A fitted model's guesses for possibly hypothetical materials

ML-r2SCAN run on C30H32N6O2 in No. 2 finished: static dielectric constant ε0 = 4.0
ML-r²SCAN and r²SCAN+rVV10 run on C7H7IO3 in P21/c finished: static dielectric constant ε0 = 4.3
ML-r²SCAN and r²SCAN+rVV10 run on PoCa in No. 1 finished: static dielectric constant ε0 = 13
ML-r²SCAN and r²SCAN+rVV10 run on ordered Mg0.5Zn0.5Se in No. 8 finished: static dielectric constant ε0 = 8
ML-r2SCAN run on La3Ta2VO12 in C2 finished: static dielectric constant ε0 = 22
ML-r2SCAN run on zinc silicate in No. 91 finished: static dielectric constant ε0 = 11
ML-r²SCAN+rVV10 and PBEsol+U run on Rb2VSe3 in No. 69 finished: static dielectric constant ε0 = 8
ML-r²SCAN+rVV10 and HSE06 run on Ir(SO4)2 in C2/m finished: static dielectric constant ε0 = 6.1
ML-r2SCAN run on NaGdO2 in No. 141 finished: static dielectric constant ε0 = 18
ML-r2SCAN run on K2Po(OH)6 in No. 148 finished: static dielectric constant ε0 = 11
ML-r2SCAN run on CaGeOSe2 in No. 19 finished: static dielectric constant ε0 = 10
ML-r2SCAN run on lanthanum arsenate in No. 216 finished: static dielectric constant ε0 = 7
ML-r²SCAN+U and HSE06 run on Sr3Cr2ZrO9 in No. 4 finished: static dielectric constant ε0 = 45
ML-r²SCAN and HSE06 run on MgCuGe2O6 in No. 15 finished: static dielectric constant ε0 = 8
ML-r2SCAN run on In2CdSiMnSe3 in No. 8 finished: static dielectric constant ε0 = 14
ML-HSE06 run on Ir2O(SO4)2 in P41212 finished: static dielectric constant ε0 = 7
ML-r2SCAN run on KAgCO3 in Ibca finished: static dielectric constant ε0 = 6.3
ML-r²SCANh run on Cu2SnO4 in I4/mmm finished: static dielectric constant ε0 = 13
ML-r²SCAN and r²SCAN+rVV10 run on RbTbCdTe3 in P2/c finished: static dielectric constant ε0 = 12
ML-r²SCAN and r²SCAN+rVV10 run on BaCuScTeSe2 in No. 63 finished: static dielectric constant ε0 = 19
ML-r2SCAN run on Ra5Sr2O5(O2)2 in I4/mmm finished: static dielectric constant ε0 = 33
ML-r²SCAN and r²SCAN+rVV10 run on Ra2Ag2OS2 in P3 finished: static dielectric constant ε0 = 14
ML-r2SCAN run on Sc2ZnSiS4 in No. 31 finished: static dielectric constant ε0 = 16
ML-r²SCAN+U and HSE06 run on CsFe(SO4)2 in No. 12 finished: static dielectric constant ε0 = 8
ML-r2SCAN run on CaPd3O7 in No. 148 finished: static dielectric constant ε0 = 11
ML-HSE06 run on CsAgTiO3 in No. 12 finished: static dielectric constant ε0 = 10
ML-r²SCAN+U and HSE06 run on BiCrAsO6 in No. 5 finished: static dielectric constant ε0 = 33
ML-r²SCAN and r²SCAN+rVV10 run on LiCu3TiTe4 in No. 215 finished: static dielectric constant ε0 = 9
ML-r²SCANh run on Mg2Ti3S8 in No. 31 finished: static dielectric constant ε0 = 57
ML-r2SCAN run on DyTiTaO6 in Pna21 finished: static dielectric constant ε0 = 37
ML-PBE0 run on Zr3SiO8 in No. 121 finished: static dielectric constant ε0 = 21
ML-r²SCAN and HSE06 run on CaAgF6 in No. 2 finished: static dielectric constant ε0 = 9